The ML-estimated band gap of HfS1.9Te0.1 is on the order of 1.71 electron-volts.